## Ti3Pd5 on Cd2SeTe(110)
ML-r²SCAN results
interface energy: 0.4 J/m²

## ordered BaMg0.5Zn1.5Si3P6 in P2_1/m
ML-HSE results
electronic permittivity: 9

## In0.0625Al0.25Ga0.6875N/Ga0.3125Al0.6875N heterojunction grown on In0.3125Al0.6875N(0001)
ML-HSE06 + SOC results
remark: this method failed a lab check
hole barrier from the first layer into the second: 0.2 eV

## amorphous Fe79B8Ti7Co6
ML-r²SCAN results
remark: a learned potential made the glass
formation energy: 0.1 eV/atom